| Formula | Method | Interface dipole Δ [eV] |
|---|---|---|
| cubic Laves phase NdMg₂ (111) on a monoclinic ZnSiO₃ (110) substrate | ML-r2SCAN+rVV10 | -1.50 |
| trigonal La₂O₃ (011̄1) on a cubic BaSnO₃ (110) substrate | ML-r2SCAN+rVV10 | -0.49 |
| cubic ZnS (110) on a tetragonal BaMoO₄ (001) substrate | ML-r2SCAN+rVV10 | 1.28 |
| P21/m TiS3(10-1) on Pm-3m BaSnO3(110) | ML-r2SCAN+rVV10 | 0.47 |
| Fm-3m CaF2(110) on Pm-3m RbCaF3(100) | ML-r2SCAN+rVV10 | 0.60 |
| cubic ZrN (100) on a hexagonal WSe₂ (0001) substrate | ML-r2SCAN+rVV10 | -1.85 |
| Pm-3m Ca3BiN(110) on Pbcm CaNb2O4(100) | ML-r2SCAN+rVV10 | -1.53 |
| R3c BaB2O4(11-20) on F-43m TmNiSb(110), fit 2 | ML-r2SCAN+rVV10 | -2.24 |